Calculated results with some random noise added

| crystal | space group | system | method | remark | result |
|---|---|---|---|---|---|
| 4H-SiC | - | Be on Si's site next to interstitial F | approximate HSE06 | Be_Si–F_i can rearrange into a lower defect | binding energy (positive if they attract) (Be_Si(-2) + F_i(+1) → Be_Si–F_i(-1)) 2.74 eV |
| HfZrO4 | Pc | Mg atom occupying a Hf site paired with a missing O atom, an ordered alloy | approximate HSE06 | the host may rearrange around Mg_Hf(0) | binding energy with pair and constituents neutral 6.93 eV |
| anatase TiO2 | I41/amd | Mg substituting for Ti as a nearest neighbour of substitutional Y on the Ti site | approximate HSE06 | the host may rearrange around Mg_Ti–Y_Ti(+1); a lower state of Mg_Ti–Y_Ti(+1) may be missing; the host may rearrange around Y_Ti(+1) | binding energy (positive if they attract) (Mg_Ti(0) + Y_Ti(+1) → Mg_Ti–Y_Ti(+1)) 0.67 eV |
| c-Si | - | As on the Si sublattice paired with Ge occupying one Si site at nearest-neighbour distance | approximate HSE06 | - | pair binding energy at total charge +1 0.06 eV |
| wurtzite GaN | - | Mg in place of one Ga atom next to Mg substituting for Ga | approximate HSE06 | - | binding energy at E_F = mid-gap -0.14 eV |
| α-quartz SiO2 | - | S occupying one O site adjacent to the N-on-O substitution | approximate HSE06 | the host may rearrange around N_O–S_O(+3); N_O–S_O(+3) may not be converged; S_O(+2) may not be converged; the host may rearrange around S_O(+2) | complex binding energy with E_F at the valence band's top 1.89 eV |
| cubic In2O3 | - | nearest-neighbor pair of an O interstitial and a Ti atom occupying an In site | approximate HSE06 | - | binding energy for all-neutral constituents 0.54 eV |
| monoclinic HfO2 | - | Si occupying one Hf site paired with the Ca_Hf substitutional defect at nearest-neighbour distance | approximate HSE06 | - | binding energy (positive if they attract) (Ca_Hf(-2) + Si_Hf(0) → Ca_Hf–Si_Hf(-2)) 0.67 eV |
| β-Ga2O3 | C2/m | complex of Al at a Ga site and a Fe atom occupying a Ga site | approximate HSE06 | - | binding energy (positive if they attract) (Al_Ga(0) + Fe_Ga(-1) → Al_Ga–Fe_Ga(-1)) 0.19 eV |
| wurtzite ZnO | - | 1NN complex of the Zn monovacancy with a single F atom replacing O | approximate HSE06 | - | binding energy (positive if they attract) (F_O(+1) + v_Zn(0) → F_O–v_Zn(+1)) 1.59 eV |
| θ-Al2O3 | C2/m | complex of Mg replacing an Al atom and a vacancy on the Al site | approximate HSE06 | Mg_Al–v_Al(+2) can rearrange into a lower defect; the host may rearrange around Mg_Al–v_Al(+2); Mg_Al–v_Al can rearrange into a lower defect; the host may rearrange around v_Al(+1) | binding energy (positive if they attract) (Mg_Al(+1) + v_Al(+1) → Mg_Al–v_Al(+2)) 0.46 eV |
| monoclinic ZrO2 | P21/c | Ga replacing a Zr atom paired with substitutional Ti on the Zr sublattice | approximate HSE06 | the host may rearrange around Ga_Zr–Ti_Zr(+2); the host may rearrange around Ga_Zr(+1) | pair binding energy (Ga_Zr(+1) + Ti_Zr(+1) → Ga_Zr–Ti_Zr(+2)) 0.49 eV |
| zinc-blende ZnSe | F-43m | nearest-neighbor pair of a V_Zn vacancy and Li on the Zn site | approximate HSE06 | Li_Zn–v_Zn can rearrange into a lower defect | neutral binding energy 1.26 eV |
| β-Si3N4 | - | B_Si substitutional defect and a single Al atom replacing Si side by side | approximate HSE06 | - | fixed-charge binding energy for Al_Si(-1) + B_Si(0) → Al_Si–B_Si(-1) -0.02 eV |
| rhombohedral LaAlO3 | - | Hf occupying one Al site paired with a single Hf atom replacing Al at nearest-neighbour distance | approximate HSE06 | - | binding energy of the complex formed via Hf_Al(+1) + Hf_Al(+1) → Hf_Al–Hf_Al(+2) -0.45 eV |
| α-quartz GeO2 | - | Ge vacancy beside F on the O site | approximate HSE06 | F_O–v_Ge can rearrange into a lower defect; v_Ge can rearrange into a lower defect | stabilization energy of the pair in F_O(+1) + v_Ge(-1) → F_O–v_Ge(0) 3.46 eV |